ML-DFT-r2SCAN predicts that In3N in I41/amd has a predicted energy gap of 0.00 eV.